# Output of a DFT surrogate (not calculations)

Crystal, Method, Remark, Work of separation per unit area [J/m2]
tetragonal GeO2(100) with a Sn(101) overlayer, ML-r2SCAN+rVV10, this method failed a lab check, 0.52
Fm-3m NaBr(100) on P-6m2 WN(0001), ML-r2SCAN+rVV10, this method failed a lab check, 0.87
Hf3AlN(001) with a HfN(100) overlayer, ML-r2SCAN+rVV10, this method failed a lab check, 2.82
F-43m TiCoSb(110) on Pmmn Cu3Ge(001), ML-r2SCAN+rVV10, this method failed a lab check, 2.50
Sn(100) with a MnPt(001) overlayer, ML-r2SCAN+rVV10, this method failed a lab check, 2.75
Cu2ZnGeSe4(101) with a CaAgAs(10-10) overlayer, ML-r2SCAN+rVV10, this method failed a lab check, 1.35
P63/mmc Ti3Al(10-10) on Fm-3m LiCl(100), ML-r2SCAN+rVV10, this method failed a lab check, 0.67
Fd-3m MgCu2(111) on P63/mmc WSe2(0001), ML-r2SCAN+rVV10, this method failed a lab check, 0.80
"Pm-3m VIr3(111) on Pmc21 AlGaN2(010) [wurtzite (10-10)], fit 2", ML-r2SCAN+rVV10, this method failed a lab check, 3.09
"Im-3 IrP3(110) on P6/mmm YbSi2(10-11), fit 3", ML-r2SCAN+rVV10, this method failed a lab check, 2.18
Ti3InN(100) with a W2C(101) overlayer, ML-r2SCAN+rVV10, this method failed a lab check, 4.79
ScRh3(111) with a Cr(111) overlayer, ML-r2SCAN+rVV10, this method failed a lab check, 4.26
YScO3(100) with a Ca2ZnN2(001) overlayer, ML-r2SCAN+rVV10, this method failed a lab check, 1.03
Ta(110) with a Mg(10-11) overlayer, ML-r2SCAN+rVV10, this method failed a lab check, 2.69
Cmcm TiSi2(010) on Pnma GeS(001), ML-r2SCAN+rVV10, this method failed a lab check, 1.55
SrRuO3(010) with a Si(110) overlayer, ML-r2SCAN+rVV10, this method failed a lab check, 3.33
AgScO2(01-12) with a hexagonal C(0001) overlayer, ML-r2SCAN+rVV10, this method failed a lab check, 0.40
TeO3(01-12) with a Pt(100) overlayer, ML-r2SCAN+rVV10, this method failed a lab check, 2.38
Fm-3m Ir2P(100) on I4/mmm Ba4As2O(001), ML-r2SCAN+rVV10, this method failed a lab check, 1.87
BaSnO3(110) with an Al4C3(0001) overlayer, ML-r2SCAN+rVV10, this method failed a lab check, 1.18
CsN3(110) with a CsBr(110) overlayer, ML-r2SCAN+rVV10, this method failed a lab check, 0.27
MgBr2(0001) with a Fe(110) overlayer, ML-r2SCAN+rVV10, this method failed a lab check, 0.30
GdInO3(11-20) with a Fe(110) overlayer, ML-r2SCAN+rVV10, this method failed a lab check, 1.86
ZrW2(111) with an In(110) overlayer, ML-r2SCAN+rVV10, this method failed a lab check, 3.49